Throughout this document, values are a machine-learned model's estimates of what the named functional would produce, not calculations or measurements. Some random noise has been added.

In ML-DFT (r2SCAN), the interfacial segregation energy associated with the TaGe2/Si(110) interface with one molybdenum atom in an interstitial position (remark: an idealized interface) is -2.5 eV.
Property: dopant segregation energy (positive if the dopant prefers the semiconductor interior to every interface site); system: an interstitial niobium atom at the Si(111) face beneath a layer of ScSi (remark: an idealized interface); ML-DFT (r2SCAN) value: about -2.1 eV.
Question: For one gold atom in an interstitial position placed at the Cd-on-Si(111) interface (remark: an idealized interface), what is the segregation energy (final minus initial energy as the dopant leaves the semiconductor interior for the best interface site) in ML-DFT (r2SCAN)? Answer: about -2.9 eV.
Result for the P_Ge substitutional defect at the interface of TiSi2 on Ge(001) (remark: an idealized interface), ML-DFT (r2SCAN) level, dopant segregation energy: -1.5 eV.
In the case of an extra gold atom between lattice sites located at the SiGe(110)/ZrGe2 boundary (remark: an idealized interface), the minimum segregation energy (interface minus semiconductor interior, at the most favourable site) from ML-DFT (r2SCAN) is -2.3 eV.
Modelling nickel at an interstitial site sitting between the TaAl3 film and the Ge(110) surface (remark: an idealized interface) with ML-DFT (r2SCAN), one finds that the best-site segregation energy is -1.2 eV.
Method: ML-DFT (r2SCAN); property: segregation energy per dopant atom; structure: the Y0.6B0.4O1.5/Si(001) heterointerface hosting interstitial aluminum (remark: an idealized interface; a learned potential made the glass); value: -1.19 eV.
Density functional theory with ML-DFT (r2SCAN) puts the interfacial segregation energy (energy at the preferred interface site, taking the semiconductor interior as zero) for interstitial cobalt located at the Si(001)/NiGa boundary (remark: an idealized interface) at -1.46 eV.
